Compound & Symmetry & Method & Result \\
\hline
Cu₂CdTiS₄ & Pc & ML-r2SCAN and r2SCAN+rVV10 & electronic contribution to the dielectric constant 9.2 \\
BaCa₂Zn₃O₆ & Cmm2 & ML-r2SCAN meta-GGA & electronic contribution to the dielectric constant 3.92 \\
Ba₂Cu₃O₅ & Cmmm & ML-PBEsol+U & electronic contribution to the dielectric constant 8.0 \\
RbGaSnF₆ & P3 & ML-HSE06 hybrid DFT & electronic contribution to the dielectric constant 2.46 \\
Ca3SrNb2O9 & P-3m1 & ML-r2SCAN meta-GGA & electronic contribution to the dielectric constant 4.12 \\
Mg(HMoO₄)₂ & P2₁/c & ML-HSE06 hybrid DFT & electronic contribution to the dielectric constant 2.84 \\
ZnIn2F4 & I4/mmm & ML-r2SCAN0 & electronic contribution to the dielectric constant 3.74 \\
Be₂Cd₂HgTe₅ & P6₁ & ML-HSE06 hybrid DFT & electronic contribution to the dielectric constant 7.75 \\
InCrF6 & P-1 & ML-HSE06 hybrid DFT & electronic contribution to the dielectric constant 2.37 \\
Ba₂₃PdMo₈O₄₈ & P4/m & ML-r2SCAN meta-GGA & high-frequency dielectric constant ε∞ (r2SCAN) 4.58 \\
NiH6I2 & C2/m & ML-HSE06 hybrid DFT & electronic contribution to the dielectric constant 3.62 \\
RbLiTa₂O₆ & R3m & ML-r2SCAN meta-GGA & high-frequency dielectric constant ε∞ (r2SCAN) 4.62 \\
ZnInGaS4 & I-4 & ML-r2SCAN+U and PBEsol+U & electronic contribution to the dielectric constant 5.71 \\
Ba₄In₆O₁₂S & I4̄3m & ML-HSE06 hybrid DFT & electronic contribution to the dielectric constant 3.30 \\
LiAgMoO₄ & Pnma & ML-HSE06 hybrid DFT & electronic contribution to the dielectric constant 3.73 \\
Al2AsP & C2 & ML-r2SCAN meta-GGA & electronic contribution to the dielectric constant 7.86 \\
Li₃Lu₂GaO₆ & R3̄m & ML-HSE06 hybrid DFT & electronic contribution to the dielectric constant 3.43 \\
Pb4SnTi3O12 & I4mm & ML-r2SCANh & electronic contribution to the dielectric constant 5.54 \\
KBa₂Nb₃O₁₀ & P4/mmm & ML-HSE06 hybrid DFT & electronic contribution to the dielectric constant 4.23 \\
Cs2NaScF6 & Fm-3m & ML-r2SCAN and r2SCAN+rVV10 & electronic contribution to the dielectric constant 2.28 \\
CsHg₄Br₉ & I4₁/a & ML-HSE06 hybrid DFT & electronic contribution to the dielectric constant 3.92 \\
CaBe₂Si₂O₇ & Pnma & ML-r2SCAN meta-GGA & electronic contribution to the dielectric constant 2.77 \\
Mn₂Sn₃O₈ & C2/m & ML-r2SCAN+U and PBEsol+U & electronic contribution to the dielectric constant 4.06 \\
Ba₇Ni₂O₉ & Fm3̄m & ML-r2SCAN+U and HSE06 & electronic contribution to the dielectric constant 3.84 \\